Estimates for ideal, clean interfaces

ML-estimated r2SCAN+rVV10 predicts that TiAl3(001) [I4/mmm] grown on Mg(0001) [P63/mmc] has a work of separation of 2.21 J m⁻².

ML-estimated r2SCAN+rVV10 gives Y2C(0001) [R-3m] grown on Li3Sb(111) [Fm-3m] (remark: this method failed a lab check: work of separation) a work of separation of 0.91 J m⁻².

ML-estimated r2SCAN+rVV10 gives Ta2AlC(0001) [P63/mmc] grown on Zr5Al3C(10-10) [P63/mcm] a work of separation of 4.41 J m⁻².

ML-estimated r2SCAN+rVV10 gives TaRu(101) [P4/mmm] grown on NaTmS2(10-14) [R-3m] (remark: this method failed a lab check: work of separation) a work of separation of 1.8 J m⁻².

ML-estimated r2SCAN+rVV10 gives CuAl(001) [C2/m] grown on ThO2(111) [Fm-3m] (remark: this method failed a lab check: work of separation) a work of separation of 1.2 J m⁻².

ML-estimated r2SCAN+rVV10 gives LaAlO3(0001) [R-3c] grown on SrAl4O7(100) [C2/c] a work of separation of 2.06 J m⁻².

ML-estimated r2SCAN+rVV10 predicts that ScAlN2(010) [Pmc21] [wurtzite (10-10)] grown on BiNbO4(010) [Pnna] has a work of separation of 1.73 J m⁻².

ML-estimated r2SCAN+rVV10 predicts that TiW(100) [Fd-3m] [bcc (100)] grown on Ti3InN(100) [Pm-3m] has a work of separation of 3.65 J m⁻².